RbBiNb2O7 (Pmc21), at 300 K by ML-DFT (r2SCAN) -> isotopically pure lattice thermal conductivity 1.9 W/(m K)
Cr2Ge6Ti (C222) by ML-DFT-PBEsol -> shear modulus 105 GPa
AsS5YZr (P2_1/c), T = 300 K by ML-r2SCAN+rVV10 -> isotopically pure lattice thermal conductivity 2.1 W/(m K)
Rb2SrSeSO8 (P-1) by ML-DFT (r2SCAN) -> predicted band gap 5.0 eV
Cu host with Rh solute at T = 450 K by ML-DFT (r2SCAN) -> free energy of segregation to grain boundaries -0.1 eV
Al2CoSe4 (I-4) by ML-hybrid DFT (HSE06) -> predicted band gap 2.9 eV
Al4Cu3LaO12 (Im-3) by ML-r2SCAN+U and HSE06 -> electronic permittivity 5.2
CaBAlO6 (P-31c), (0001) surface, from the bulk band edges by ML-DFT (r2SCAN) -> ionization energy 4.9 eV